Surrogate-model predictions

## cubic Ge(100) on top of zinc-blende BeTe(100)
ML-predicted r2SCAN+rVV10 results
work of separation: 1.04 J/m²

## Fm-3m ThGe(100) on Fm-3m PrN(100)
ML-predicted r2SCAN+rVV10 results
remark: this method failed a lab check: work of separation
work of separation: 1.25 J/m²